Machine-learning estimates, not calculations

| Formula | Theory | Remark | Work of separation [J/m²] |
|---|---|---|---|
| Cmcm ScGe2(021) on F-43m InP(110) | ML-estimated r2SCAN+rVV10 | this method failed a lab check: work of separation | 1.15 |
| tetragonal RuO2 (110) on top of tetragonal WB (001) | ML-estimated r2SCAN+rVV10 | - | 2.25 |
| Cmcm NbB(010) on Fm-3m TaN(100) | ML-estimated r2SCAN+rVV10 | - | 3.01 |
| Pm-3n V3Si(100) on Pm-3m TiRe(100) | ML-estimated r2SCAN+rVV10 | - | 5.61 |
| I4/mmm ZrH2(112) on P6222 TaGe2(10-10) | ML-estimated r2SCAN+rVV10 | - | 3.21 |
| cubic SmRh (110) on top of cubic ZnGa2O4 (100) | ML-estimated r2SCAN+rVV10 | this method failed a lab check: work of separation | 3.05 |
| tetragonal RuO2 (101) on top of tetragonal Pd4Se (100) | ML-estimated r2SCAN+rVV10 | - | 1.92 |
| cubic Cr (110) on top of tetragonal BaSe3 (100) | ML-estimated r2SCAN+rVV10 | this method failed a lab check: work of separation | 2.95 |